Surrogate-model predictions

Task: estimate the estimated HSE06 result for substitutional B on the Si site and the Ga_Si substitutional defect side by side in diamond cubic Si (space group Fd-3m).
Answer: pair binding energy at total charge -2 -0.45 eV

Q: What does surrogate HSE06 give for the Ag_Hf-In_Hf complex in m-HfO2?
A: The binding energy (Fermi level at mid-gap) is -0.47 eV.

Task: estimate the estimated r2SCAN result for interstitial Be carrying total charge 0 in zinc-blende CdTe.
Answer: diffusion barrier 0.64 eV

Q: What does ML-predicted HSE06 give for a complex of a C_Y substitution and an extra, interstitial chlorine atom in bixbyite Y2O3 (remark: shallow levels aren't counted)?
A: The transition level above valence band (+3/+2) is 0.36 eV.

Q: What does surrogate HSE06 give for Al at a site normally held by Ge and the O-on-Ge substitution on neighbouring sites in zinc-blende SiGe (an ordered alloy)?
A: The binding energy for all-neutral constituents is 1.16 eV.

Q: What does surrogate r2SCAN give for interstitial iodine diffusion in SrTiO3 (space group I4/mcm) (tetragonal, charge +3)?
A: The activation energy for migration is 1.56 eV.

Q: What does estimated HSE06 give for a nearest-neighbor pair of an extra, interstitial Na atom and W at a Hf site in HfZrO4 (space group Pc) (an ordered alloy)?
A: The charge-conserving binding energy for W_Hf(0) + Na_i(+1) → W_Hf–Na_i(+1) is 0.18 eV.

Q: What does ML-predicted HSE06 give for P substituting for Ga next to Sb at a Ga site in ZB GaAs (remark: shallow levels aren't counted)?
A: The +1/0 level relative to the VBM is 1.34 eV.